# ML estimates for materials that may not exist

We ran ML-DFT-r2SCAN on ThReCo(001) (#74) and found that its surface energy per unit area is 1.87 J/m^2.
When a neutral Fe vacancy in Zn7Fe2O10 (R3m) (Fe-rich) is calculated with ML-DFT-r2SCAN, the E$_{form}$ is 6.50 eV.